Rough figures, taken from calculations and perturbed at random

{"formula": "theta-alumina", "case": "(F_O + v_O) complex", "xc": "approximate DFT-HSE06", "association energy (F_O^-1 + v_O^0 -> (F_O–v_O)^-1, energy cost of separating the pair) [eV]": 0.75}
{"formula": "monoclinic hafnium oxide", "sg": "#14", "case": "(In_Hf + Ti_Hf) complex", "xc": "approximate DFT-HSE06", "association energy (In_Hf^-1 + Ti_Hf^0 -> (In_Hf–Ti_Hf)^-1, energy cost of separating the pair) [eV]": 0.07}
{"formula": "diamond-cubic Ge", "sg": "Fd-3m", "case": "Sb on Ge's site next to interstitial H", "xc": "approximate DFT-HSE06", "association energy (neutral defects, energy cost of separating the pair) [eV]": 1.59}
{"formula": "beta-Ga2O3", "sg": "C2/m", "case": "Ge on Ga's site next to Zn on Ga's site", "xc": "approximate DFT-HSE06", "association energy (neutral defects, energy cost of separating the pair) [eV]": 3.68}
{"formula": "zinc-blende SiGe", "case": "(As_Si + v_Si) complex, an ordered alloy", "xc": "approximate DFT-HSE06", "remark": "As_Si–v_Si(-3) can rearrange into a lower defect", "association energy (Fermi level at the conduction band minimum, energy cost of separating the pair) [eV]": 1.07}
{"formula": "4H-silicon carbide", "case": "(P_Si + Sc_Si) complex", "xc": "approximate DFT-HSE06", "association energy (P_Si^+1 + Sc_Si^-1 -> (P_Si–Sc_Si)^0, energy cost of separating the pair) [eV]": 0.73}